Surrogate-model predictions

Mg on Hf's site next to Y on Si's site in HfSiO4 [I41/amd] was studied in ML-predicted DFT-HSE06 (remark: shallow levels aren't counted), where its ε(2-/3-) − E<sub>v</sub> equals 2.43 eV.

A pair made of Hf at the Al position and Ag at the Al position in aluminum nitride (AlN) was studied in ML-estimated DFT-HSE06 (remark: shallow levels aren't counted), where its ε(+/0) − E<sub>v</sub> equals 0.73 eV.

Interstitial Cr next to interstitial H in diamond cubic Si [Fd-3m] was studied in ML-DFT-HSE06 (remark: shallow levels aren't counted), where its ε(+/0) − E<sub>v</sub> equals 0.24 eV.

Within ML-DFT-HSE06, a pair made of Si at the B position and Ni at the B position in h-boron nitride [P6<sub>3</sub>/mmc, No. 194] (remark: shallow levels aren't counted) is found to have an acceptor ionization energy (0/-) of 3.68 eV.